Predictions of a model fitted to DFT for real and hypothetical materials (not simulated directly):

- BaZnTl (Pnma), (101) surface: ML-DFT (r2SCAN) work function Φ 2.23 eV
- CaFe2O4-type BaLa<sub>2</sub>O<sub>4</sub>, migration of the oxygen vacancy, ion charge: -2, path: the easiest: ML-HSE06 on a learned potential's paths migration barrier 0.39 eV
- Ba<sub>2</sub>DyV<sub>3</sub>O<sub>11</sub> (P2<sub>1</sub>/c, #14), (010) surface plane: ML-DFT (r2SCAN) surface formation energy 0.59 J m⁻²
- Y<sub>3</sub>Al<sub>5</sub>O<sub>12</sub> (YAG) (Ia-3d, #230), magnesium incorporated on the yttrium sublattice (MgY): ML-DD-RSH-CAM (remark: further charges may be stable) trap level E<sub>t</sub> − E<sub>v</sub> (0/−) 2.45 eV
- Ca4Mg9GaAg3Bi4 (P1): ML-optB86b-vdW enthalpy of formation -0.37 eV/atom
- HfC deposited on Ga<sub>2</sub>AsP(001): ML-DFT (r2SCAN) energy per unit interface area 0.71 J m⁻²
- NbN(100) contact to MoSSe monolayer (Se side down): ML-r2SCAN+rVV10 with HSE06 band edges (remark: this method failed a lab check) n-type Schottky barrier height 0.35 eV
- TiN(001)/tetragonal zirconia-type HfO<sub>2</sub>(001) interface: ML-r2SCAN+rVV10 (remark: this method failed a lab check) ideal work of separation (W<sub>sep</sub>) 1.13 J m⁻²
- W (Pm-3n), dilute Fe solute: ML-DFT (r2SCAN) ΔH<sub>sol</sub> (elemental solute reference) 0.68 eV
- melt-quenched amorphous Te-Sc-O (cation ratio Te:Sc = 61:39): ML-r2SCAN+rVV10 (remark: a learned potential made the glass) ΔE<sub>form</sub> -2.02 eV/atom
- tetragonal SnO<sub>2</sub>(101)/hexagonal K<sub>3</sub>Sb(0001): ML-r2SCAN+rVV10 with HSE06 band edges hole barrier from SnO<sub>2</sub> into K<sub>3</sub>Sb -2.82 eV
- SrCu2Au4 (I4/mmm): ML-DFT (r2SCAN) estimated energy gap 0.00 eV
- Li<sub>2</sub>Y<sub>7</sub>Bi<sub>6</sub>S<sub>3</sub>O<sub>18</sub> (P-6c2, #188): ML-DFT (r2SCAN) plasma frequency 1.34 eV
- Si<sub>2</sub>MoSe<sub>2</sub>O<sub>4</sub> (C2/c, #15): ML-r2SCAN+U enthalpy of formation -2.00 eV/atom
- OsTc<sub>7</sub>N<sub>4</sub> (P-3m1, #164), Tc_Os + Os_Tc antisite pair, charge: 0: ML-DFT (r2SCAN) energy required to interchange two atoms on nearby lattice sites -0.03 eV
- Zn<sub>2</sub>B<sub>2</sub>O<sub>5</sub> (P2<sub>1</sub>, #4): ML-DFT (r2SCAN) total (electronic + ionic) dielectric constant 6.9